Neural-network predictions for real and hypothetical materials:

Rh₆PtAg₄Ni₃Nb₂ (space group No. 38) / ML-r²SCAN / predicted energy band gap 0.00 eV
amorphous SiO2/HfO2 with an oxide layer of 50% In and 50% W / ML-r²SCAN (remark: a learned potential made the glass; this method failed a lab check; the HfO2 is largely crystalline) / Vth change -0.205 V
amorphous SiO₂/HfO₂ interface modified by an oxide layer of 75 at.% Mo and 25 at.% Ac on a cation basis / ML-r²SCAN (remark: a learned potential made the glass; this method failed a lab check; the HfO2 is largely crystalline) / Vth change -0.391 V
Dy₂SiO₄Te (space group No. 57) / ML-HSE06 / clamped-ion dielectric permittivity ε(∞) 5.11
GaLiTeO₅ (space group No. 44) / ML-r²SCAN / r2SCAN electronic dielectric constant 3.57
TaCO₄ (space group No. 14), v(O) center / ML-DD-RSH-CAM (remark: further charges may be stable) / (0/+) charge transition level above the VBM 4.23 eV
LuTeI (space group No. 156) / ML-r2SCAN+rVV10 / elastic shear modulus 13.2 GPa
Sn₂Fe₅B (space group No. 140) / ML-r²SCAN / intraband plasma frequency 3.09 eV